Estimates for ideal, clean interfaces

| Compound | Theory | Remark | Interface separation energy [J/m^2] |
|---|---|---|---|
| P63/mcm Hf5Ge3(10-10) on P21/c SrNb2O6(010) | estimated r²SCAN+rVV10 | this method failed a lab check: work of separation | 2.34 |